Estimates, from a fitted model

Columns: ML-estimated linear thermal expansion coefficient [10⁻⁶/K]; ML-estimated enthalpy of formation [eV atom⁻¹]; ML-estimated shear modulus [GPa]; ML-estimated thermal conductivity [W/(m K)]; ML-estimated Young's modulus [GPa]
Sc2Mn3Ge3O12 [Ia-3d] | 6.8, -2.5, 70, 3.8, 174
Au₆Pt₅ | 10.9, 0.02, 48.5, 110, 135
AuGe2 [Cmce] | 14.9, 0.01, 32.4, 19, 90
Mo₃NiS₁₀ | 14.9, -0.55, 17.3, 4.4, 44.3
Sr₄ErB₃O₁₀ | 9.7, -3.3, 41.0, 1.6, 102
ScBiF6 | 19.7, -3.2, 21.6, 1.2, 49.9
RbMgH3 | 20.5, -0.35, 25.8, 4.8, 61
Ca₄TeO₇ | 11.8, -2.8, 65, 2.9, 161